Machine-learning estimates, not calculations

ML-r2SCAN+rVV10 predicts that W2C(101)/PdTe(0001) has an ideal work of separation (W_sep) of 3.5 J m⁻².